Surrogate-model predictions

crystal	system	method	migration barrier [eV]
4H-SiC	vacancy-assisted diffusion of substitutional molybdenum on silicon sites, doubly positive	ML-r²SCAN	5.44